Estimates for ideal, clean interfaces

Q: What does estimated r²SCAN+rVV10 give for Pm-3m LaB6(111) on P-6m2 MoC(10-11)?
A: The W_sep is 2.72 J/m^2.

Q: What does estimated r²SCAN+rVV10 give for Pm-3m SrHg(111) on Pm-3n Mo3Ga(110)?
A: The W_sep is 2.49 J/m^2.

Task: estimate the estimated r²SCAN+rVV10 result for Y3Ge4(001) [Cmcm]/Pt2Ge3(100) [Pnma].
Answer: W_sep 2.51 J/m^2

Q: What does estimated r²SCAN+rVV10 give for R-3m B6O(01-12) on Cmcm Ta3N5(110)?
A: The W_sep is 2.22 J/m^2.

Task: estimate the estimated r²SCAN+rVV10 result for VB2(10-11) [P6/mmm]/Ca(111) [Fm-3m].
Answer: W_sep 2.28 J/m^2

Task: estimate the estimated r²SCAN+rVV10 result for Pm-3m Ti3InN(111) on Fm-3m Al(110).
Answer: W_sep 2.93 J/m^2

Q: What does estimated r²SCAN+rVV10 give for YNiSb(110) [F-43m]/AgAlTe2(110) [I-42d]?
A: The W_sep is 1.56 J/m^2.

Task: estimate the estimated r²SCAN+rVV10 result for Bi2GeO5(110) [Cmc21]/K3OI(100) [Pm-3m].
Answer: W_sep 1.58 J/m^2

Task: estimate the estimated r²SCAN+rVV10 result for C2/m Ni3Sn4(001) on Pm-3m YbIn(100).
Answer: W_sep 2.18 J/m^2

Q: What does estimated r²SCAN+rVV10 give for the Ta2O5(110)/CuPd(110) interface (remark: this method failed a lab check: a work of adhesion's change between two substrates)?
A: The W_sep is 1.21 J/m^2.

Task: estimate the estimated r²SCAN+rVV10 result for BaTe(100) [Fm-3m]/Sc2S3(001) [Fddd].
Answer: W_sep 0.8 J/m^2

Q: What does estimated r²SCAN+rVV10 give for C2/m SrBi2O4(100) on Fm-3m KCl(100)?
A: The W_sep is 0.25 J/m^2.

Q: What does estimated r²SCAN+rVV10 give for Fd-3m HfMo2(100) on Fm-3m HoS(100)?
A: The W_sep is 2.53 J/m^2.

Task: estimate the estimated r²SCAN+rVV10 result for Cr2AlC(0001) [P63/mmc]/Cu2GeS3(010) [Cc] (remark: this method failed a lab check: work of separation).
Answer: W_sep 3.43 J/m^2

Task: estimate the estimated r²SCAN+rVV10 result for the Sr-terminated SrVO3(001)/Pt(111) interface (remark: this method has passed no lab check, and failed one on pairs that react).
Answer: W_sep 1.62 J/m^2

Q: What does estimated r²SCAN+rVV10 give for TbHg(110) [Pm-3m]/BN(0001) [P63/mmc] (remark: this method failed a lab check: work of separation)?
A: The W_sep is 0.55 J/m^2.

Task: estimate the estimated r²SCAN+rVV10 result for W(110) [Pm-3n]/Fe3Al2Si4(010) [Cmcm].
Answer: W_sep 5.37 J/m^2

Q: What does estimated r²SCAN+rVV10 give for Hf2Si(101) [I4/mcm]/ZrPtGe(001) [Pnma]?
A: The W_sep is 3.98 J/m^2.

Q: What does estimated r²SCAN+rVV10 give for the MoC(10−10)/La(111) interface (remark: this method has passed no lab check, and failed one on pairs that react)?
A: The W_sep is 3.68 J/m^2.

Q: What does estimated r²SCAN+rVV10 give for Pd(110) [Fm-3m]/Zr5Si3(10-10) [P63/mcm]?
A: The W_sep is 5.24 J/m^2.

Task: estimate the estimated r²SCAN+rVV10 result for V2C(010) [Pbcn]/LiPd(0001) [P-6m2].
Answer: W_sep 3.54 J/m^2

Task: estimate the estimated r²SCAN+rVV10 result for HfGe2(001) [Cmcm]/Ag3Sn(001) [Pmmn].
Answer: W_sep 1.57 J/m^2

Q: What does estimated r²SCAN+rVV10 give for ScPd3(111) [Pm-3m]/WC(10-10) [P-6m2]?
A: The W_sep is 3.71 J/m^2.

Task: estimate the estimated r²SCAN+rVV10 result for Nb3Te(100) [Pm-3n]/Au(110) [Fm-3m].
Answer: W_sep 3.38 J/m^2

Task: estimate the estimated r²SCAN+rVV10 result for the Nb-terminated NbB2(0001)/Os(0001) interface (remark: this method has passed no lab check, and failed one on pairs that react).
Answer: W_sep 6.17 J/m^2

Task: estimate the estimated r²SCAN+rVV10 result for Ag(111) [Fm-3m]/CuAu3(110) [Pm-3m].
Answer: W_sep 2.24 J/m^2

Task: estimate the estimated r²SCAN+rVV10 result for Ia-3 La2O3(110) on Cmc21 BaMgF4(010).
Answer: W_sep 1.24 J/m^2

Q: What does estimated r²SCAN+rVV10 give for ScSi(111) [Cmcm]/RbSmO2(10-14) [R-3m] (remark: this method failed a lab check: work of separation)?
A: The W_sep is 0.92 J/m^2.

Task: estimate the estimated r²SCAN+rVV10 result for AuZn(100) [Pm-3m]/TaSe3(001) [P21/m].
Answer: W_sep 1.22 J/m^2

Q: What does estimated r²SCAN+rVV10 give for LuIr2(111) [Fd-3m]/PbI2(0001) [P63mc] (remark: this method failed a lab check: work of separation)?
A: The W_sep is 0.97 J/m^2.

Task: estimate the estimated r²SCAN+rVV10 result for ScNi2(111) [Fd-3m]/TiSe(10-10) [P63/mmc].
Answer: W_sep 2.34 J/m^2

Q: What does estimated r²SCAN+rVV10 give for InSe(0001) [P-6m2]/SrV2O6(100) [Pnma]?
A: The W_sep is 0.19 J/m^2.